Neither calculated nor measured, every value below is a machine-learned model's estimate of what the named method would find. Some random noise has been added.

Question: For the complex formed when the Zr_i defect joins the B4V complex in silicon, what is the capture energy (drop in energy on adding one neutral interstitial to the neutral cluster) in ML-HSE06? Answer: 4.7 eV.
The bulk-to-interface segregation energy that ML-r2SCAN assigns to an extra Sc atom between lattice sites in the interfacial region of Zr/Ge(001) (remark: an idealized interface) is -3.8 eV.
ML-r2SCAN | the Pt(111)/GeO2(101) (rutile structure) junction incorporating 9.7e14 B atoms per square centimetre (remark: not checked against measurements) | relaxed separation work | about 2.1 J/m²
For the W(110)/Ti2N(111) (anti-rutile structure) junction incorporating O at an areal density of 5.2 nm^-2 (remark: not checked against measurements), we find the ML-r2SCAN film-substrate work of separation (including relaxation, with the impurity remaining on the surface where it is more stable) to be 1.5 J/m².
Result for Sb on a host lattice site at the boundary between SiGe(001) and a film of amorphous Ti0.8B0.2O1.63N0.18 (remark: an idealized interface; a learned potential made the glass), ML-r2SCAN level, best-site segregation energy: about -0.58 eV.
With the ML-HSE06 functional, the pair binding strength (energy by which the neutral pair lies below its separate neutral constituents) for C substituting for Sn adjacent to a vacancy on the O sublattice in litharge-type SnO works out to 1.0 eV.
As for Mn at an interstitial site at the boundary between Ge(111) and a film of PtGa2 (remark: an idealized interface), the segregation energy (energy change on moving the dopant from inside the semiconductor to its most stable interface site) with ML-r2SCAN comes out at -3.1 eV.
[ML-HSE06] The defect-pair binding energy (all species neutral, positive for attraction) for the Pd interstitial in the first coordination shell of Te on the O sublattice in GeO2 (P3121) is 0.51 eV.
Here the pair binding energy for the first-neighbour pair formed by vanadium at a site normally held by Sc and Si at a site normally held by Sc in bixbyite Sc2O3 (remark: all defects neutral) is given by ML-HSE06 as 0.5 eV.
The predicted pair binding energy (energy of the isolated neutral defects minus that of the neutral pair) for F occupying one C site and one B atom in an interstitial position in adjacent positions in the C (Fd-3m) lattice, using ML-HSE06, is 9.1 eV.
The ML-HSE06 functional places the pair binding energy for SiGe, ordered as zinc blende (the real alloy is random) with an interstitial Na atom sitting right next to Zr occupying one Ge site (remark: all defects neutral) at 0.84 eV.
Property: relaxed work of separation; system: Au(001)/rutile-type IrO2(100) with N at a dose of 4.7e14 cm^-2 between film and substrate (remark: not checked against measurements); ML-r2SCAN value: 0.14 J/m².
This section concerns the 1NN complex of an interstitial N atom with the Zn interstitial in Ge, whose pair binding strength (energy by which the neutral pair lies below its separate neutral constituents) in ML-HSE06 is 2.36 eV.
The value we adopt for the ML-r2SCAN relaxed separation work of the Pt(111)/RuO2(100) (rutile structure) stack with Al at a coverage of 0.80 ML between the layers (remark: not checked against measurements) is 3.3 J/m².
Using ML-r2SCAN, we find that the relaxed work of separation for the TiN(001)/monazite-type LaPO4(010) interface with 7.0 atoms/nm² of B (remark: not checked against measurements) is 0.5 J/m².
Result for a layer of TiN(001) on a substrate of TaN-ended ε-Fe2N-type Ta2N(-12-11) with S impurities at 7.8e14 cm⁻² sandwiched between them (remark: this method has passed no lab check, and failed one on pairs that react), ML-r2SCAN+rVV10 level, work of separation (relaxed, with the impurity staying on whichever surface gives the lower energy): 0.4 J/m².
We consider S at a site normally held by O paired with substitutional Sc on the Zr site at nearest-neighbour distance in HfZrO4 (remark: all defects neutral), for which the ML-HSE06 defect-pair binding energy is about 1.0 eV.
This section concerns the C-on-O substitution as a nearest neighbour of Cu at a site normally held by Si in Si2N2O (Cmc21), whose binding energy (drop in energy from two distant neutral defects to one neutral pair) in ML-HSE06 is 2.5 eV.
